Predictions of a model fitted to DFT for possibly hypothetical materials

According to ML-HSE, LiH$_2$PO$_4$ (space group #33) has a predicted bandgap of 7.8 eV.